Calculated results with some random noise added

## 4H-silicon carbide, vanadium atom occupying a Si lattice site complexed with antisite C on the Si sublattice
approximate DFT-HSE06 results
binding energy ((C$_\text{Si}$–vanadium$_\text{Si}$)$^{×}$ formed from C$_\text{Si}^{×}$ + vanadium$_\text{Si}^{×}$, > 0 is attractive): -0.37 eV

## α-quartz SiO2, complex of a phosphorus atom occupying a silicon site and a vacant oxygen site
approximate HSE06 results
remark: the host may rearrange around P_Si–v_O(+2)
complex binding energy, P_Si(+1) + v_O(+1) → P_Si–v_O(+2): 0.28 eV

## monoclinic HfO2 (P21/c), 1NN complex of one Sn atom in place of a host Hf atom with an interstitial F atom
approximate HSE06 results
remark: Sn_Hf–F_i(+1) can rearrange into a lower defect; Sn_Hf–F_i(+1) is lower with its parts further apart; Sn_Hf–F_i can rearrange into a lower defect; F_i(+1) can rearrange into a lower defect; F_i can rearrange into a lower defect
complex binding energy for total charge +1: 0.32 eV

## diamond-cubic Ge, As_Ge-As_Ge complex
approximate HSE06 results
binding energy for all-neutral constituents: 0.31 eV

## wurtzite AlN (P63mc), B_Al substitutional defect next to substitutional Si on the Al site
approximate HSE06 results
charge-conserving binding energy for B_Al(+1) + Si_Al(+1) → B_Al–Si_Al(+2): 0.18 eV

## HfZrO4 (Pc), Al on Hf's site next to Al on Zr's site, an ordered alloy
approximate HSE06 results
remark: the host may rearrange around Al_Hf–Al_Zr(0)
charge-conserving binding energy for Al_Hf(0) + Al_Zr(0) → Al_Hf–Al_Zr(0): 0.89 eV

## monoclinic Ga2O3, S_O substitution beside iron replacing a gallium atom
approximate HSE06 results
remark: Fe_Ga–S_O(+4) may not be converged; S_O(+4) may not be converged; the host may rearrange around S_O(+4)
energy released by the reaction Fe_Ga(0) + S_O(+4) → Fe_Ga–S_O(+4): 0.15 eV